formula, space group, case, method, remark, result
"trigonal ZrS2(0001) on a trigonal CaMg2Bi2(0001) substrate, fit 2", -, -, ML-r2SCAN+rVV10 with HSE06 band edges, -, valence offset (film less substrate) -1.83 eV
tetragonal Ba2ZnN2(001)/hexagonal YCo5(10-10) stack, -, -, ML-r2SCAN+rVV10, this method failed a lab check, work of separation 2.04 J/m²
GaN channel with an amorphous GaYO3 dielectric, -, -, ML-r2SCAN with hybrid band edges, a learned potential made the glass; this method failed a lab check, electron barrier 0.98 eV
BaTiTe2Se4N6, C2/c, "N self-interstitial (N_i), in the growth environment that most promotes this defect", ML-r2SCAN with HSE06 band edges, further charges may be stable, formation energy with Fermi level in mid gap 2.83 eV
Na2MgSi, P-43m, -, ML-r2SCAN, -, static permittivity 31.1
RbAuSe, Cmcm, "interstitial H atom (H_i), in the growth environment that most promotes this defect", ML-r2SCAN+rVV10 with HSE06 band edges, further charges may be stable, formation energy with Fermi level in mid gap 1.93 eV
amorphous H40C26In26O8 at 2.290 g/cm³, -, -, ML-r2SCAN, a learned potential made the glass, static dielectric constant 13.1
Lu2GeTiO6, Cmmm, "neutral vacant O site (Va_O), O-rich", ML-r2SCAN+U, -, defect formation energy 5.45 eV